Values estimated by a neural network (not simulated directly).

[ML-r2SCAN] Y4Sn3 (I-43d, #220): shear modulus G = 38.7 GPa
[ML-r2SCAN] FrBi2Rh5PbSe12 (20-1) surface (C2/m, #12): VBM depth below vacuum = 3.85 eV
[ML-DD-RSH-CAM] Be2Ge2AsP3 (C2, #5), substitutional Al impurity at the Be site (remark: further charges may be stable): acceptor level (0/-) above Ev = 1.83 eV
[ML-r2SCAN] CaNiGeN (P3), (20-21) surface: surface energy = 1.12 J m-2